Learned estimates of DFT results for possibly hypothetical materials

amorphous La52Si31Sr17 oxynitride with 31% N by ML-HSE06 (remark: a learned potential made the glass) -> estimated E_g including tail states 3.60 eV